Rough figures, taken from calculations and perturbed at random

Compound & Space group & Case & Theory & Remark & Result \\
\hline
HfO2 & Pca21 & interstitial H next to interstitial H & approximate HSE06 & - & pair binding energy for a Fermi level at the conduction band's bottom 0.22 eV \\
corundum (Al2O3) & - & C on Al's site next to interstitial H & approximate HSE06 & C_Al–H_i(-2) has rearranged away from the named sites; the host may rearrange around C_Al–H_i(-3) & ε(-2/-3) measured down from the conduction band edge 1.57 eV \\
alpha-quartz SiO2 & - & complex of an Al atom occupying a Si site and a H interstitial & approximate HSE06 & Al_Si–H_i(-2) is lower with its parts further apart & transition level below conduction band (0/-2) 0.63 eV \\
wurtzite GaN & P63mc & complex of one Ca atom in place of a host Ga atom and a single C atom replacing N at nearest-neighbour separation & approximate HSE06 & - & binding energy in the neutral charge state 0.72 eV \\
monoclinic ZrO2 & - & interstitial F & approximate HSE06 & the host may rearrange around F_i(0); F_i can rearrange into a lower defect & depth of the 0/-1 level below the CBM 3.57 eV \\
Hf0.5Zr0.5O2 in hafnia's polar orthorhombic form, with Hf and Zr in alternate (001) planes & - & Sc replacing a Hf atom beside Mg at a Hf site & approximate HSE06 & the host may rearrange around Mg_Hf–Sc_Hf(0); the host may rearrange around Mg_Hf(0) & binding energy in the neutral charge state 1.29 eV \\
4H-SiC & P63mc & Mg at a site normally held by Si immediately neighbouring Al occupying one Si site & approximate HSE06 & - & binding energy for Al_Si(-1) + Mg_Si(+1) → Al_Si–Mg_Si(0) 0.73 eV \\